1L WS2 on a Ta2Se electrode was studied in ML-r2SCAN+rVV10 with HSE06 band edges (remark: this method failed a lab check), where its electron Schottky barrier equals 0.25 eV.

I-42d ZnSnP2(110) on R-3c TeO3(01-12) was studied in ML-r2SCAN+rVV10 (remark: this method failed a lab check), where its ideal work of separation (W_sep) equals 2.67 J m⁻².

the Sn impurity in Au at T = 700 K was studied in ML-r²SCAN, where its grain-boundary segregation free energy ΔG_seg equals -0.32 eV.

Y5Mg4Pd2 (space group #55) was studied in ML-r²SCAN, where its Drude plasma energy ħΩ_p equals 2.42 eV.

the Ir (001)–N-terminated Ta2N (−12−11) (ε-Fe2N type) interface was studied in ML-r2SCAN+rVV10 (remark: this method failed a lab check), where its separation work equals 4.91 J m⁻².

RbHf2Sb3O12 (space group #166) was studied in ML-r²SCAN, where its CBM effective mass equals 0.43 m_0.

Within ML-r2SCAN+rVV10, a tetragonal TiAl3 (001)/monoclinic Ba2ZnO3 (001) stack (remark: this method failed a lab check) is found to have an ideal work of separation (W_sep) of 1.53 J m⁻².

A N vacancy defect in MgGa2SnN4 (space group #114) was studied in ML-DD-RSH-CAM (remark: further charges may be stable), where its (+/0) thermodynamic transition level above the valence band edge equals 2.65 eV.

Within ML-r2SCAN+rVV10, glassy NbAsSe (atomic ratio Nb:As:Se = 33:17:50) (remark: a learned potential made the glass) is found to have a mass density (ρ) of 5.40 g cm⁻³.

Sr15Sc2Pd12Se4 (space group P42/mmc) was studied in ML-PBEsol, where its modulus of rigidity equals 23.1 GPa.

glassy Y18.7Si15.7Mg3O62.5 was studied in ML-r²SCAN (remark: a learned potential made the glass), where its predicted Eg including tail states equals 4.55 eV.

Within ML-r2SCAN+rVV10 with HSE06 band edges, orthorhombic RuB2 (110) on X1-La2SiO5 (10-1) (remark: this method failed a lab check) is found to have an electron Schottky barrier of 2.83 eV.

Within ML-r2SCAN+rVV10, the ScMg5Ga2 (010) surface (space group #71) is found to have a work function φ of 3.55 eV.

RbSc4Zr2B10O2 (space group #187) was studied in ML-r²SCAN, where its predicted bandgap equals 0.00 eV.

Within ML-r²SCAN, the Ni5Ga3 (010) surface (space group #65) is found to have a work function φ of 4.63 eV.

CsMgAlSe3 (space group P21/c) (temperature: 300) was studied in ML-r²SCAN, where its isotropic average of the lattice thermal conductivity tensor at room temperature without isotopic disorder (phonon Boltzmann equation, r2SCAN meta-GGA) equals 0.61 W m⁻¹ K⁻¹.

amorphous Hf93Se7 oxide was studied in ML-r2SCAN+rVV10 (remark: a learned potential made the glass), where its per-atom formation energy equals -3.61 eV atom⁻¹.

C16H13PN2O (space group P-1) was studied in ML-r2SCAN+rVV10, where its CBM effective mass equals 6.6 m_0.

The (011) surface of Ir4SnSi3 (space group Pm) was studied in ML-RPBE, where its surface energy per unit area equals 1.32 J m⁻².

Tb2Ga2Se (space group R-3m) was studied in ML-HSE06 (remark: 4f levels left out), where its predicted bandgap equals 0.00 eV.

Within ML-r2SCAN+rVV10, the La2GaN3 (131) surface (space group #15) is found to have a surface energy per unit area of 1.28 J m⁻².

Within ML-r²SCAN, MgHfRhIn (space group #216) is found to have a ΔHf of -0.49 eV atom⁻¹.

Within ML-r2SCAN+rVV10, Fm-3m BaF2(110) on Fd-3m C(111) (remark: this method failed a lab check) is found to have an ideal work of separation (W_sep) of 0.43 J m⁻².

Within ML-r2SCAN+rVV10, amorphous Hf65Sc17Zr14Y4 oxynitride with 18% N (remark: a learned potential made the glass) is found to have a mass density (ρ) of 8.08 g cm⁻³.